Machine-learning estimates (not simulated directly).

| formula | space group | method | result |
|---|---|---|---|
| BaCuSF | P4/nmm | ML-HSE06 | high-frequency dielectric constant 4.66 |
| AlF<sub>3</sub> | R-3 | ML-r2SCAN and r2SCAN+rVV10 | high-frequency dielectric constant 1.93 |
| K<sub>3</sub>Li<sub>2</sub>Hf<sub>3</sub>AgTe<sub>9</sub> | P-1 | ML-r2SCAN | high-frequency dielectric constant ε<sub>∞</sub> (r2SCAN) 8.2 |
| YIn<sub>3</sub>S<sub>6</sub> | P2<sub>1</sub>/m | ML-r2SCAN and r2SCAN+rVV10 | high-frequency dielectric constant 7.50 |
| AgAl(SeO<sub>4</sub>)<sub>2</sub> | C2/m | ML-r2SCAN | high-frequency dielectric constant 3.06 |
| Ca<sub>14</sub>Bi<sub>16</sub>PdO<sub>39</sub> | P2<sub>1</sub>/c | ML-HSE06 | high-frequency dielectric constant 4.45 |
| Sr2InTaS6 | Fm-3m | ML-HSE06 | high-frequency dielectric constant 8.2 |
| K2LiSb3O9 | Ibam | ML-HSE06, on the structure from r2SCANh | high-frequency dielectric constant (HSE06) 3.11 |
| Co3Mn3(TeO6)(AsO4)2 | C2/m | ML-r2SCAN+U and HSE06 | high-frequency dielectric constant 3.65 |
| Cs<sub>5</sub>Y<sub>3</sub>Lu<sub>2</sub>Si<sub>3</sub>Ge<sub>2</sub>S<sub>20</sub> | P1 | ML-r2SCAN | high-frequency dielectric constant ε<sub>∞</sub> (r2SCAN) 4.40 |
| ScSnNbO<sub>6</sub> | P-1 | ML-HSE06 | high-frequency dielectric constant 4.42 |
| CsRuO3 | P63/mmc, no. 194 | ML-HSE06, on the structure from r2SCAN | high-frequency dielectric constant 6.08 |
| Ni<sub>2</sub>Al<sub>2</sub>O<sub>5</sub> | Pmm2 | ML-HSE06 | high-frequency dielectric constant 3.68 |
| YRhTeO<sub>6</sub> | P-31c | ML-r2SCAN | high-frequency dielectric constant 4.61 |
| YTa2GaC4O16 | F222 | ML-r2SCAN | high-frequency dielectric constant ε<sub>∞</sub> (r2SCAN) 3.37 |
| Sr<sub>24</sub>TaV<sub>15</sub>O<sub>64</sub> | R3m | ML-HSE06 | high-frequency dielectric constant 3.18 |